Predictions of a model fitted to DFT for known or invented materials (not calculations):

crystal & symmetry & functional & result \\
\hline
Mn12NbInO19 & C222 & ML-HSE06 & estimated band gap Eg 1.71 eV \\
C9H5ClN2OS & P-1, #2 & ML-r²SCAN+rVV10 & hole eff. mass 6.2 m0 \\